Formula	Symmetry	Functional	Result
KPdAsS4	P42/mnm	ML-r2SCAN with spin–orbit coupling	conduction spin splitting coefficient α 0.0000 eV Å
Y8As3Te4Bi	R-3m	ML-r2SCAN+rVV10	absorption of a small sphere in water (700 to 1350 nm) 15.4 μm²/μm³